# Properties predicted by machine learning for known or invented materials (not simulated directly)

| Crystal | Space group | System | Method | Remark | Acceptor level (−1/0) above E_v [eV] |
|---|---|---|---|---|---|
| MgTe2 | Pa-3 | I atom occupying a Te lattice site (I_Te) | ML-r2SCAN+rVV10 with HSE06 band edges | further charges may be stable | 1.2 |